Properties predicted by machine learning for possibly hypothetical materials (not calculations).

Ba6SrTi(BO3)6 (R-3), H interstitial, at the defect's most favorable μ limit by ML-r2SCAN with HSE06 band edges (remark: further charges may be stable) -> defect formation energy E^f for a mid-gap Fermi level 0.6 eV
LaAgO2 (P63/mmc), O-site vacancy, at the defect's most favorable μ limit by ML-r2SCAN with HSE06 band edges (remark: further charges may be stable) -> defect formation energy E^f for a mid-gap Fermi level 3.1 eV
LaCuSe2 (P21/c), H interstitial, at the defect's most favorable μ limit by ML-r2SCAN with HSE06 band edges (remark: further charges may be stable) -> defect formation energy E^f for a mid-gap Fermi level 1.7 eV
ordered Ba1.5Sr1.5SbN (P63/mmc), substitutional Te impurity at the Sb site, at the defect's most favorable μ limit by ML-r2SCAN+rVV10 with HSE06 band edges (remark: further charges may be stable) -> defect formation energy E^f for a mid-gap Fermi level 0.0 eV
ordered SrTa0.5Nb0.5NO2 (I4cm), substitutional S impurity at the N site by an ML model of the study of a defect (r2SCAN, against HSE06's band edges) (remark: further charges may be stable) -> defect formation energy at mid-gap under the most favorable growth conditions 1.3 eV
In8As7P (F-43m), P vacancy, in the growth that favours it most by ML-r2SCAN+rVV10 with HSE06 band edges (remark: further charges may be stable) -> defect formation energy E^f for a mid-gap Fermi level 1.8 eV
GdLu(PO4)2 (Pc), substitutional Ba impurity at the Lu site by an ML model of the study of a defect (r2SCAN, against HSE06's band edges, with one trapped carrier's self-interaction removed) (remark: further charges may be stable) -> defect formation energy at mid-gap under the most favorable growth conditions 0.3 eV
SrSc2Te4 (Pnma), Te self-interstitial, at the defect's most favorable μ limit by ML-r2SCAN+rVV10 with HSE06 band edges (remark: further charges may be stable) -> defect formation energy E^f for a mid-gap Fermi level 1.9 eV
CaZn2AsN (Cmcm), Ca antisite on the Zn site, at the defect's most favorable μ limit by ML-r2SCAN with HSE06 band edges (remark: further charges may be stable) -> defect formation energy E^f for a mid-gap Fermi level 1.7 eV
La3Sb5O12 (I-43m), Mg on Sb's site by an ML model of the study of a defect (r2SCAN, against HSE06's band edges) (remark: further charges may be stable) -> defect formation energy at mid-gap under the most favorable growth conditions 1.3 eV
Ca3Ge4PtS12 (Pban), Mg interstitial, at the defect's most favorable μ limit by ML-r2SCAN+rVV10 with HSE06 band edges (remark: further charges may be stable) -> defect formation energy E^f for a mid-gap Fermi level 2.0 eV
ordered Ge0.125Si0.875 (P-43m), substitutional In impurity at the Ge site, at the defect's most favorable μ limit by ML-r2SCAN with HSE06 band edges (remark: further charges may be stable) -> defect formation energy E^f for a mid-gap Fermi level 1.4 eV
Sr3Ga2O6 (I4/mmm), Sr antisite on the Ga site, at the defect's most favorable μ limit by ML-r2SCAN with HSE06 band edges (remark: further charges may be stable) -> defect formation energy E^f for a mid-gap Fermi level 2.3 eV
gadolinium thiophosphate (I41/acd), Gd-site vacancy, at the defect's most favorable μ limit by ML-r2SCAN+rVV10 with HSE06 band edges (remark: further charges may be stable) -> defect formation energy E^f for a mid-gap Fermi level 1.2 eV
PbCuScTe2Se (Cmcm), substitutional Co impurity at the Cu site, at the defect's most favorable μ limit by ML-r2SCAN+rVV10 with HSE06 band edges (remark: further charges may be stable) -> defect formation energy E^f for a mid-gap Fermi level 0.7 eV
Ba2B4Se13 (P21/c), Si on Se's site, in the growth that favours it most by ML-r2SCAN with HSE06 band edges (remark: further charges may be stable) -> defect formation energy E^f for a mid-gap Fermi level 2.5 eV
N2SeS2O2 (C2/c), As on S's site by an ML model of the study of a defect (r2SCAN+rVV10, against HSE06's band edges) (remark: further charges may be stable) -> defect formation energy at mid-gap under the most favorable growth conditions 2.1 eV
lithium ditungstate (P-1), substitutional N impurity at the O site, at the defect's most favorable μ limit by ML-r2SCAN with HSE06 band edges (remark: further charges may be stable) -> defect formation energy E^f for a mid-gap Fermi level 3.1 eV
La2O2Se (P-3m1), P on Se's site, in the growth that favours it most by ML-r2SCAN with HSE06 band edges (remark: further charges may be stable) -> defect formation energy E^f for a mid-gap Fermi level 0.5 eV
Ag6SiO4(SO4) (I41/amd), interstitial Al by an ML model of the study of a defect (r2SCAN, against HSE06's band edges) (remark: further charges may be stable) -> defect formation energy at mid-gap under the most favorable growth conditions 5.9 eV
Pb3TiO5 (Pmmn), substitutional F impurity at the O site, at the defect's most favorable μ limit by ML-r2SCAN with HSE06 band edges (remark: further charges may be stable) -> defect formation energy E^f for a mid-gap Fermi level -0.2 eV
TiSnO4 (I41md), substitutional Sb impurity at the Sn site, at the defect's most favorable μ limit by ML-r2SCAN with HSE06 band edges (remark: further charges may be stable) -> defect formation energy E^f for a mid-gap Fermi level -1.3 eV
MgCa7O8 (Cm), Ca on Mg's site, in the growth that favours it most by ML-r2SCAN with HSE06 band edges (remark: further charges may be stable) -> defect formation energy E^f for a mid-gap Fermi level -0.1 eV
BaZn2Sb2 (Pnma), Sb self-interstitial, at the defect's most favorable μ limit by ML-r2SCAN with HSE06 band edges (remark: further charges may be stable) -> defect formation energy E^f for a mid-gap Fermi level 2.3 eV
Ni2Ti3O8 (P63mc), O self-interstitial, at the defect's most favorable μ limit by ML-r2SCAN with HSE06 band edges (remark: further charges may be stable) -> defect formation energy E^f for a mid-gap Fermi level 2.7 eV
Cu2InAlSe4 (I-42m), V on In's site, in the growth that favours it most by ML-r2SCAN with HSE06 band edges (remark: further charges may be stable) -> defect formation energy E^f for a mid-gap Fermi level 0.7 eV
LaWO4Cl (Pc), Cl self-interstitial, at the defect's most favorable μ limit by ML-r2SCAN with HSE06 band edges (remark: further charges may be stable) -> defect formation energy E^f for a mid-gap Fermi level 2.6 eV
Ge3Se4S2 (C2), substitutional Mn impurity at the Ge site, at the defect's most favorable μ limit by ML-r2SCAN+rVV10 with HSE06 band edges (remark: further charges may be stable) -> defect formation energy E^f for a mid-gap Fermi level 1.0 eV
In2GeTe3Se2 (P21), Sb on Te's site by an ML model of the study of a defect (r2SCAN+rVV10, against HSE06's band edges) (remark: further charges may be stable) -> defect formation energy at mid-gap under the most favorable growth conditions 1.0 eV
vanadium(V) oxide (C2/c), substitutional Mo impurity at the vanadium site, at the defect's most favorable μ limit by ML-r2SCAN with HSE06 band edges (remark: further charges may be stable) -> defect formation energy E^f for a mid-gap Fermi level -1.2 eV
indium(III) phosphide (F-43m), substitutional Zn impurity at the In site by an ML model of the study of a defect (r2SCAN+rVV10, against HSE06's band edges) (remark: further charges may be stable) -> defect formation energy at mid-gap under the most favorable growth conditions 0.2 eV
InAlO3 (R3c), H interstitial by an ML model of the study of a defect (r2SCAN, against HSE06's band edges) (remark: further charges may be stable) -> defect formation energy at mid-gap under the most favorable growth conditions 0.4 eV